{"formula": "a-Si0.67Mg0.33O1.67", "xc": "ML-r2SCAN with HSE06's shift", "remark": "a learned potential made the glass; this method failed a lab check", "predicted E_g (Tauc) [eV]": 6.23}
{"formula": "(104) In3ZnTi4 surface", "sg": "P4/mmm", "xc": "an ML model of the study of adsorption in HSE06 (starting from r2SCAN's structures)", "adsorption energy E_ads of F at the HSE06 level [eV]": -2.35}
{"formula": "interface between silver(001) and spinel-structured zinc gallate (001)", "xc": "ML-r2SCAN+rVV10 with HSE06 band edges", "n-type SBH [eV]": 1.02}
{"formula": "(103) RuLuC surface", "sg": "P42/mmc", "xc": "ML-r²SCAN", "vacuum work function [eV]": 3.63}